Surrogate-model predictions

formula & space group & case & theory & remark & charge-state transition level (3-/4-) referenced to the VBM [eV] \\
\hline
monoclinic HfO2 & P21/c & Cu on Hf's site next to N on O's site & estimated DFT-HSE06 & shallow levels aren't counted & 3.69 \\